At the ML-r²SCAN level, gold in titanium at 450 K shows a ΔG_seg (bulk → GB) of -0.35 eV.

At the ML-r²SCAN level, Hf in Ru at 750 K shows a ΔG_seg (bulk → GB) of -0.46 eV.

At the ML-r²SCAN level, Cr-doped hcp-Co at 750 K shows a ΔG_seg (bulk → GB) of -0.17 eV.

According to ML-r²SCAN, fluorine in titanium at 500 K has a ΔG_seg (bulk → GB) of -0.19 eV.

At the ML-r²SCAN level, Rh in Cu at 450 K shows a ΔG_seg (bulk → GB) of -0.13 eV.

According to ML-r²SCAN, Ge in W at 500 K has a ΔG_seg (bulk → GB) of -1.52 eV.

According to ML-r²SCAN, gold in tantalum at 600 K has a ΔG_seg (bulk → GB) of -0.55 eV.

According to ML-r²SCAN, mercury in gold at 700 K has a ΔG_seg (bulk → GB) of -0.26 eV.

According to ML-r²SCAN, arsenic in aluminum at 900 K has a ΔG_seg (bulk → GB) of -0.46 eV.

According to ML-r²SCAN, scandium in aluminum at 700 K has a ΔG_seg (bulk → GB) of -0.37 eV.

According to ML-r²SCAN, strontium in nickel at 500 K has a ΔG_seg (bulk → GB) of -2.21 eV.

At the ML-r²SCAN level, iron in gold at 650 K shows a ΔG_seg (bulk → GB) of -0.10 eV.